crystal  functional  result
cubic SnF3(100) on top of monoclinic Pb2O3(100)  ML-r2SCAN+rVV10 with HSE06 band edges  valence-band edge of SnF3 above that of Pb2O3 -0.63 eV
cubic InSb(110) on top of tetragonal AgGaSe2(101)  ML-r2SCAN+rVV10 with HSE06 band edges  valence-band edge of InSb above that of AgGaSe2 0.89 eV
cubic CaO(100) on top of tetragonal SnO2(101), fit 2  ML-r2SCAN+rVV10 with HSE06 band edges  valence-band edge of CaO above that of SnO2 1.16 eV
α-Bi2Ti4O11(201) on top of SiC(110) [F-43m]  ML-r2SCAN+rVV10 with HSE06 band edges  valence-band edge of Bi2Ti4O11 above that of SiC -1.42 eV
rock-salt LiI(110) on top of hexagonal AlN(11-20)  ML-r2SCAN+rVV10 with HSE06 band edges  valence-band edge of LiI above that of AlN 0.56 eV
rhombohedral Sr2NBr(10-14) on top of orthorhombic GeS(001)  ML-r2SCAN+rVV10 with HSE06 band edges  valence-band edge of Sr2NBr above that of GeS -0.38 eV
SiO2(001) [P41212] on top of orthorhombic BaTiO3(100)  ML-r2SCAN+rVV10 with HSE06 band edges  valence-band edge of SiO2 above that of BaTiO3 -1.58 eV
stannite Cu2CdGeTe4(110) on top of zircon-type HfSiO4(110), fit 2  ML-r2SCAN+rVV10 with HSE06 band edges  valence-band edge of Cu2CdGeTe4 above that of HfSiO4 4.38 eV